{"compound": "monoclinic Ca3V2Fe2SnO12", "space_group": "C2/c", "system": "(3 1 1) facet, from the bulk band edges", "method": "ML-hybrid DFT (HSE06)", "ionisation energy [eV]": 5.58}
{"compound": "amorphous Ta78Ti13Ge9 oxide", "method": "ML-r²SCAN with HSE06's shift", "remark": "a learned potential made the glass; this method failed a lab check", "estimated optical band gap E_g from the Tauc plot [eV]": 4.53}
{"compound": "orthorhombic ordered Sr1.5Ca1.5GaCo2O9", "space_group": "Cmm2", "method": "ML-r²SCAN+U", "modulus of elasticity in shear [GPa]": 74}
{"compound": "trigonal Li7TlO5", "space_group": "P31m", "method": "ML-DFT (r2SCAN)", "valence-band hole effective mass [mₑ]": 3.2}
{"compound": "Nb3Te/AlGaAs2(001) Schottky contact", "method": "ML-DFT (r2SCAN)", "interfacial energy γ [J/m²]": 0.54}
{"compound": "triclinic KAgNb4Sb2S20", "space_group": "P1", "method": "ML-HSEsol", "static dielectric constant κ": 9.4}
{"compound": "monoclinic Cu2ZrTe3", "space_group": "C2/m", "method": "ML-DFT (r2SCAN)", "ΔE_f [eV per atom]": -0.59}
{"compound": "tetragonal Zn4BeTe5", "space_group": "I-4", "system": "(2 1 0) facet", "method": "ML-r²SCAN+rVV10", "ionisation energy [eV]": 5.44}
{"compound": "Fm-3m Au(100) on Amm2 KNbO3(010)", "method": "ML-r²SCAN+rVV10 with HSE06 band edges", "remark": "this method failed a lab check", "Φ_Bn [eV]": 0.11}
{"compound": "orthorhombic ordered Zn0.5Hg0.5Te", "space_group": "Pmc21", "method": "ML-r²SCAN and r²SCAN+rVV10", "static dielectric constant κ": 14.7}
{"compound": "monoclinic ordered Zr7.5Ti0.5GeC9", "space_group": "C2/m", "system": "(2 0 -1) facet", "method": "ML-DFT (r2SCAN)", "γ_surf [J/m²]": 1.62}
{"compound": "tetragonal Ac3Cu3Sn4Ir2", "space_group": "P4/mmm", "system": "(1 1 2) facet", "method": "ML-DFT (r2SCAN)", "work function [eV]": 3.58}